Estimates for ideal, clean interfaces

Pm-3m ThRh3(111) on R-3 MnTiO3(0001); estimated r²SCAN+rVV10 (remark: this method failed a lab check: work of separation); work of separation per unit area: 1.84 J/m2
Ir(111) on MoO2(100) (tugarinovite structure); estimated r²SCAN+rVV10 (remark: this method has passed no lab check, and failed one on pairs that react); interface separation energy: 1.83 J/m2
cubic PbSe(110) with a cubic LaRu2(110) overlayer; estimated r²SCAN+rVV10 (remark: this method failed a lab check: work of separation); work of separation per unit area: 1.88 J/m2
tetragonal ZnF2(101) with a fcc Co(111) overlayer; estimated r²SCAN+rVV10 (remark: this method failed a lab check: work of separation); work of separation per unit area: 0.94 J/m2
P-6m2 ZrTe(10-10) on Pnma GdGaO3(100); estimated r²SCAN+rVV10 (remark: this method failed a lab check: work of separation); work of separation per unit area: 0.44 J/m2
hexagonal CaP(10-10) with a monoclinic Y2Si2O7(010) overlayer; estimated r²SCAN+rVV10; work of separation per unit area: 1.24 J/m2
cubic GaSb(111)B with a cubic Laves phase ScNi2(111) overlayer; estimated r²SCAN+rVV10 (remark: this method failed a lab check: work of separation); work of separation per unit area: 2.68 J/m2
hexagonal Zr5Si3(10-11) with a cubic NiAl(110) overlayer; estimated r²SCAN+rVV10; work of separation per unit area: 2.92 J/m2
C49 ZrSi2(010) with a hexagonal AlB2(0001) overlayer; estimated r²SCAN+rVV10; work of separation per unit area: 3.83 J/m2
α-W(110) with a bcc Li(110) overlayer; estimated r²SCAN+rVV10; work of separation per unit area: 2.38 J/m2
I4/mcm Nb5Ge3(110) on Pbcn Mo2C(010); estimated r²SCAN+rVV10; work of separation per unit area: 4.83 J/m2
P4/mmm CoPt(100) on P-3m1 TiTe2(0001); estimated r²SCAN+rVV10; work of separation per unit area: 1.46 J/m2
Pm-3m TbZn(110) on Ibam V6Si5(010); estimated r²SCAN+rVV10; work of separation per unit area: 3.08 J/m2
cubic ZnS(110) with an orthorhombic Pd3Te2(010) overlayer; estimated r²SCAN+rVV10 (remark: this method failed a lab check: work of separation); work of separation per unit area: 0.66 J/m2
Pnma SrCO3(001) on F-43m BeTe(110); estimated r²SCAN+rVV10; work of separation per unit area: 0.33 J/m2
P63/mmc MoTe2(0001) on C2/m SrBi2O4(100); estimated r²SCAN+rVV10; work of separation per unit area: 0.27 J/m2
Tl(0001) on a scheelite-structured PbWO4(001) substrate; estimated r²SCAN+rVV10 (remark: this method failed a lab check: a work of adhesion's change between two substrates); interface separation energy: 0.51 J/m2
wurtzite CuI(0001)B with a face-centered cubic Ag(111) overlayer; estimated r²SCAN+rVV10 (remark: this method failed a lab check: work of separation); work of separation per unit area: 0.37 J/m2
hexagonal Sr(0001) with a cubic ZrMo2(100) overlayer; estimated r²SCAN+rVV10; work of separation per unit area: 2.06 J/m2
CsCl-type TlCl(110) with a B2 HoRh(110) overlayer; estimated r²SCAN+rVV10 (remark: this method failed a lab check: work of separation); work of separation per unit area: 1.17 J/m2
monoclinic YNbO4(010) with a rhombohedral Bi(01-12) overlayer; estimated r²SCAN+rVV10 (remark: this method failed a lab check: work of separation); work of separation per unit area: 0.28 J/m2
R-3 Ba2BiSbO6(10-14) on Fm-3m CoO(100); estimated r²SCAN+rVV10; work of separation per unit area: 1 J/m2
cubic NaCl(100) with a marcasite-type NiSb2(110) overlayer; estimated r²SCAN+rVV10 (remark: this method failed a lab check: work of separation); work of separation per unit area: 0.27 J/m2
fcc Cu(110) with a cubic LaNi2(110) overlayer; estimated r²SCAN+rVV10; work of separation per unit area: 3.59 J/m2
cubic LiI(100) with an orthorhombic FeAl3Si2(001) overlayer; estimated r²SCAN+rVV10 (remark: this method failed a lab check: work of separation); work of separation per unit area: 0.38 J/m2
F-43m ZnTe(110) on I4/mmm Ca4Bi2O(001); estimated r²SCAN+rVV10; work of separation per unit area: 0.31 J/m2
P42/n Hf3Ge(100) on P4/nmm HfSiS(001); estimated r²SCAN+rVV10; work of separation per unit area: 1.81 J/m2
bct Pa(110) with an orthorhombic PtGe(001) overlayer; estimated r²SCAN+rVV10; work of separation per unit area: 3.47 J/m2
orthorhombic P(010) with a cubic FeS2(100) overlayer; estimated r²SCAN+rVV10; work of separation per unit area: 0.35 J/m2
Im-3m V(100) on Pnma FeB(110); estimated r²SCAN+rVV10; work of separation per unit area: 5.06 J/m2
Im-3m W(111) on I4/mcm Ta2Ni(211); estimated r²SCAN+rVV10; work of separation per unit area: 5.55 J/m2
kagome CoSn(0001) with a tetragonal TiAl3(101) overlayer; estimated r²SCAN+rVV10; work of separation per unit area: 3.98 J/m2